Neural-network predictions for known or invented materials.

Compound	Symmetry	Case	Functional	Result
TaV₃Fe₈Cu₁₂	C2	neutral Va_Fe, μ_Fe at the Fe-rich limit	ML-r²SCAN	formation energy E_f 1.2 eV
CaCoSi2	Cmcm	-	ML-r²SCAN	estimated VBM–CBM gap 0.0 eV